# Properties predicted by machine learning (not simulated directly)

ML-HSE06, on the structure from r2SCAN gives AgBO2 [R-3c] a HSE06 electronic dielectric constant of 3.1.